According to ML-r²SCAN shifted to the HSE06 gap, Li2B2S5 (R-3m, rhombohedral) has a long-wavelength refractive-index anisotropy of 0.43.
According to ML-r²SCAN+rVV10 shifted to the HSE06 gap, Sc2FeI2 (P-3m1, trigonal) has a long-wavelength refractive-index anisotropy of 0.69.
At the ML-r²SCAN+rVV10 shifted to the HSE06 gap level, Ba2AlSbS5 (Cmc21, orthorhombic) shows a long-wavelength refractive-index anisotropy of 0.137.
According to ML-r²SCAN shifted to the HSE06 gap, Cs3PaF8 (I4/mmm) has a long-wavelength refractive-index anisotropy of 0.0034.
According to ML-r²SCAN+U shifted to the HSE06 gap, Mg5NiO6 (C2/m, monoclinic) has a long-wavelength refractive-index anisotropy of 0.0026.
According to ML-r²SCAN shifted to the HSE06 gap, Li2ZrNpTaSi2N8 (P2/m, monoclinic) has a long-wavelength refractive-index anisotropy of 0.32.
According to ML-r²SCAN shifted to the HSE06 gap, AgCuHfTe3 (Pnma, orthorhombic) has a long-wavelength refractive-index anisotropy of 0.46.
At the ML-r²SCAN+rVV10 shifted to the HSE06 gap level, Rb4KBr5 (I4/m, tetragonal) shows a long-wavelength refractive-index anisotropy of 0.0010.
According to ML-r²SCAN shifted to the HSE06 gap, Li2BaNpF8 (C2, monoclinic) has a long-wavelength refractive-index anisotropy of 0.0267.
At the ML-r²SCAN shifted to the HSE06 gap level, Mg2Ti6O11N2 (Cm, monoclinic) shows a long-wavelength refractive-index anisotropy of 0.163.
At the ML-r²SCAN shifted to the HSE06 gap level, Rb2CaSb2O7 (I4/mmm, tetragonal) shows a long-wavelength refractive-index anisotropy of 0.028.
At the ML-r²SCAN+rVV10 shifted to the HSE06 gap level, K3Ba2PaS6 (C2/m, monoclinic) shows a long-wavelength refractive-index anisotropy of 0.060.
According to ML-r²SCAN+U shifted to the HSE06 gap, CoAl2F9 (C2/m, monoclinic) has a long-wavelength refractive-index anisotropy of 0.032.
According to ML-r²SCAN+U shifted to the HSE06 gap, Mn2ZnTe2SO12 (I4mm, tetragonal) has a long-wavelength refractive-index anisotropy of 0.084.
At the ML-r²SCAN+rVV10 shifted to the HSE06 gap level, ScBe3GaAg2Se7 (Pmn21, orthorhombic) shows a long-wavelength refractive-index anisotropy of 0.072.
At the ML-r²SCAN+rVV10 shifted to the HSE06 gap level, C16H14K2N6O5 (C2, monoclinic) shows a long-wavelength refractive-index anisotropy of 0.268.